Properties predicted by machine learning.

- Sc3Nb3Al4Ir2O24 in P-1: ML-r2SCAN, of the electrons alone, at long wavelengths refractive index 2.68
- monoclinic Y3PdC4 in C2/m: ML-r2SCAN states at Fermi level 0.307 per eV per atom